Estimates for ideal, clean interfaces

Crystal; Method; Remark; Work of separation [J/m²]
film of SiO2(101) [I-42d] on cubic K2SiF6(111); surrogate r²SCAN+rVV10; -; 0.3
film of orthorhombic TiSi(001) on tetragonal ZnCN2(110); surrogate r²SCAN+rVV10; this method failed a lab check: work of separation; 1
film of tetragonal Ti5Se4(110) on cubic InP(110); surrogate r²SCAN+rVV10; this method failed a lab check: work of separation; 0.6
film of hexagonal La10Si8O3(10-10) on trigonal Ta2N(0001); surrogate r²SCAN+rVV10; -; 3.1
LaGaO3(100) (orthorhombic perovskite structure) with a CuZn(110) overlayer; surrogate r²SCAN+rVV10; this method failed a lab check: a work of adhesion's change between two substrates; 1.1
film of tetragonal Ta2B(001) on cubic HfN(100); surrogate r²SCAN+rVV10; -; 2.9
film of hexagonal NbB2(10-11) on cubic Ni(100); surrogate r²SCAN+rVV10; -; 4
film of orthorhombic Pd3S(001) on TiO2(110) [P42/mnm]; surrogate r²SCAN+rVV10; this method failed a lab check: work of separation; 0.9
film of orthorhombic WTe2(001) on cubic PtAl(110); surrogate r²SCAN+rVV10; -; 0.9
film of orthorhombic SrCO3(001) on orthorhombic Ca2GeO4(010); surrogate r²SCAN+rVV10; -; 1.3
P4/mmm NbIr(101) on Pnma TiSi(110); surrogate r²SCAN+rVV10; -; 4
film of tetragonal HgCdTe2(112) [zincblende (110)] on orthorhombic LiC(101); surrogate r²SCAN+rVV10; -; 0.3
film of cubic Ag(100) on hexagonal WC(11-20); surrogate r²SCAN+rVV10; -; 2.7
film of tetragonal La2BiO2(103) on orthorhombic RuSb2(010); surrogate r²SCAN+rVV10; this method failed a lab check: work of separation; 0.8
R-3m MoB2(10-14) on I4/mmm WSi2(110); surrogate r²SCAN+rVV10; -; 3.4
film of orthorhombic TiGe2(111) on tetragonal MoB(001); surrogate r²SCAN+rVV10; -; 2.7
film of cubic Th(100) on hexagonal Sm(0001); surrogate r²SCAN+rVV10; -; 2.1
Pd(111) on Nb2C(01−11) (anti-CdI2 structure); surrogate r²SCAN+rVV10; this method has passed no lab check, and failed one on pairs that react; 4.3
Pm-3m LaPb3(100) on Pnma LaBO3(101); surrogate r²SCAN+rVV10; this method failed a lab check: work of separation; 1.2
film of cubic LaRu2(100) on cubic Al(110); surrogate r²SCAN+rVV10; -; 3.7
film of hexagonal InN(11-20) on cubic CuI(110); surrogate r²SCAN+rVV10; -; 0.6
film of hexagonal Sr(10-10) on rhombohedral HgIn(10-14); surrogate r²SCAN+rVV10; -; 1.8
Ga-terminated Ti2GaC(0001) (211 MAX structure) with a Pd(111) overlayer; surrogate r²SCAN+rVV10; this method has passed no lab check, and failed one on pairs that react; 4.3
film of hexagonal Ti5Si3(10-10) on orthorhombic Si2N2O(110); surrogate r²SCAN+rVV10; this method failed a lab check: work of separation; 2.9
Pnma Ca2SiO4(100) on R-3m MgAl2Se4(0001); surrogate r²SCAN+rVV10; -; 0.3
film of hexagonal LaZn5(0001) on hexagonal CoSn(0001); surrogate r²SCAN+rVV10; -; 3.3
film of W(100) [Im-3m] on hexagonal Tc(0001); surrogate r²SCAN+rVV10; -; 5.6
P-1 HfZrO4(001) [baddeleyite (001)] on Fd-3m La2Sn2O7(100); surrogate r²SCAN+rVV10; -; 2
film of cubic CuAu3(110) on cubic TaN(100); surrogate r²SCAN+rVV10; -; 2
film of cubic SrTl(111) on cubic Pt(110); surrogate r²SCAN+rVV10; -; 3.2
film of cubic SrPd2(100) on cubic ZrMo2(100); surrogate r²SCAN+rVV10; -; 4
film of cubic Ta(100) on tetragonal Pd4S(001); surrogate r²SCAN+rVV10; -; 5.5